Calculated results with some random noise added

| Crystal | Symmetry | Case | Theory | Remark | Result |
|---|---|---|---|---|---|
| Al2O3 | C2/m | Cl migration by the vacancy mechanism, θ-phase, on O's site, paired with a vacancy of O, charge +1 | approximate r²SCAN | At the highest saddle the closed shell isn't the lowest electronic state | energy barrier for migration along [0 1 0] 4.43 eV |
| hexagonal La2O3 | P-3m1, #164 | oxygen-vacancy-assisted migration of oxygen-site nitrogen, 1+ charge state | approximate r²SCAN | - | barrier to migration along the (0 0 1) plane 0.52 eV |
| GeO2 | P42/mnm | Mo migration by the interstitial mechanism, rutile, charge +5, unpaired electrons: 1 | approximate HSE | r2SCAN's barrier changed by +0.49 eV from the smaller supercell to the larger, so it may not be converged in the cell's size | energy barrier for migration along [0 1 0] 2.6 eV |
| rutile SnO2 | P4_2/mnm, #136 | interstitial chlorine (Cl_i) diffusion, 1- charge state | approximate r²SCAN | - | energy barrier for migration along [0 0 1] 0.06 eV |
| wurtzite GaN | P6_3mc, #186 | interstitial zirconium (Zr_i) diffusion, 2+ charge state | approximate r²SCAN | - | barrier to migration along the (0 0 1) plane 1.58 eV |